At the ML-DFT-r2SCAN level, LaCu2Si (space group P63/mmc) shows a formation energy of -0.42 eV per atom.

At the ML-r2SCAN+rVV10 level, 1L ZrS2 on a NiSi2 (111) electrode shows a unrelaxed work of separation of 0.72 J/m².

According to ML-r2SCAN with HSE06's shift, amorphous Hf41Mg32Zr27 oxynitride with 50% N (remark: a learned potential made the glass; this method failed a lab check) has a predicted Tauc gap of 3.25 eV.

At the ML model of a dielectric-dependent hybrid+SOC level, a KTa0.25Nb0.75O3/BaSnO3 heterostructure, (001) orientation, at the in-plane lattice constant of KTa0.5Nb0.5O3 (remark: this method failed a lab check) shows an electron barrier from the first layer into the second of 0.14 eV.

According to ML-r2SCAN+rVV10 with HSE06 band edges, BaAgSb (11-20) with a GaAs (110) overlayer, lattice match 3 has a valence offset (film less substrate) of -0.65 eV.

According to ML-r2SCAN+rVV10 with HSE06 band edges, the B2O3 (01−11)–Ta (110) interface has an electron barrier of 3.28 eV.

At the ML-DFT-r2SCAN level, Hf4Ti2Mg5 (space group P2/m) shows a formation energy of 0.08 eV per atom.

According to ML-DFT-r2SCAN, Er2Al2O5S2 (space group I4/mmm) (remark: without LO-TO splitting) has a highest zone-center phonon frequency of 883 cm⁻¹.

At the ML-r2SCAN+rVV10 level, amorphous germanium-silicon-sulfur (29 at.% Ge, 32 at.% Si and 39 at.% S) (remark: a learned potential made the glass) shows a formation energy of -0.22 eV/atom.

At the ML-DFT-r2SCAN level, Sr2Pt4AgAs3 (space group P-4m2) shows a shear modulus of 24.4 GPa.

According to ML-DFT-r2SCAN, the a-SiO2/largely disordered BaMo interface (remark: a learned potential made the glass; this method failed a lab check) has an effective work function of 2.79 eV.

According to ML-RPBE, the (101) facet of Sr3Ni2Cu4P6 (space group I4/mmm) has an adsorption energy of H by RPBE of -0.15 eV.

According to ML-r2SCAN on a learned potential's paths, Ga interstitial migration in Ga5Si3N (space group P63mc) (ion charge: 3, path: the easiest) has a migration barrier of 0.45 eV.

At the ML-HSE06+SOC level, an InGaP (50% In)/AlAsSb (43.75% Sb) heterostructure, (001) orientation, at the in-plane lattice constant of GaAs (remark: this method failed a lab check) shows a hole barrier from the first layer into the second of -0.66 eV.

According to ML-DFT-r2SCAN, the (001) surface of Ba4Pt3Cu (space group Pmm2) has a work function of 1.99 eV.

At the ML-DFT-HSE06 level, the (104) facet of Cs4PuB2O8 (space group P21) (from the bulk band edges) shows an ionization potential of 4.71 eV.

According to ML-DFT-HSE06, K2RuNbO6 (space group Fm-3m) has a formation energy of -1.88 eV per atom.

According to ML-r2SCAN+rVV10, Ca3PN (110) on PbZrO3 (001) (remark: this method failed a lab check) has a work of separation of 2.01 J/m².

According to ML-DFT-r2SCAN, Y3Se2SbO12 (space group P2) has an electronic permittivity by r2SCAN of 3.97.

According to ML-DFT-r2SCAN, SrSc2Cu3Ge6 (space group P4/nmm) has a mean linear thermal expansion at 300 K of 15.8 ppm/K.

At the ML-r2SCAN with HSE06 band edges level, a K-on-vanadium antisite defect in K3VO3 (space group C2/m) (remark: further charges may be stable) shows a transition level above valence band (0/-1) of 1.33 eV.

At the ML-DFT-r2SCAN level, the (110) surface of RhSi (space group P4/nmm) shows a surface energy of 1.36 J/m².

At the ML-HSE06+SOC level, InAs0.875Sb0.125/In0.625Al0.375As0.8125Sb0.1875 on InP(001) (remark: this method failed a lab check) shows an electron barrier from the first layer into the second of 0.53 eV.

At the ML-r2SCAN+rVV10 level, a-Si-B-Nb-P-O (cation ratio Si:B:Nb:P = 73:11:9:7) (remark: a learned potential made the glass) shows a Young's modulus of 56 GPa.

At the ML-DFT-r2SCAN level, In6ZnGa8 (space group R-3) shows a plasma frequency of 6.28 eV.

At the ML-r2SCAN with HSE06 band edges level, Ni on Cd's site in Ag2CdSiO2S2 (space group C2) (in the growth that favours it most) (remark: further charges may be stable) shows a formation energy with Fermi level in mid gap of 0.72 eV.

According to ML-DFT-HSE06, a Zn-on-Ge antisite defect in Mg4ZnHgGe2S8 (space group P-1) (remark: further charges may be stable) has a transition level above valence band (0/-1) of 2.20 eV.

According to ML-r2SCAN with HSE06 band edges, AuCu on ZnO(10-10) (remark: this method failed a lab check) has an electron barrier of 0.38 eV.

According to ML-DFT-HSE06, the (10-1) surface of In2CrF8 (space group C2/m) (from the bulk band edges) has an ionization potential of 6.49 eV.

According to ML-DFT-r2SCAN, the (11-3) facet of Zn2PdBr6 (space group C2/m) has a surface energy of 0.11 J/m².

At the ML-HSE06+SOC level, an InP/GaAsSb (43.75% Sb) heterostructure, (001) orientation, at the in-plane lattice constant of GaSb (remark: this method failed a lab check) shows an electron barrier from the first layer into the second of -0.06 eV.

According to ML-HSE06 on a learned potential's paths, Zn migration by the interstitial mechanism in Zn2CoSiS4 (space group I-42m) (charge: 1, path: the easiest) has a migration barrier of 0.52 eV.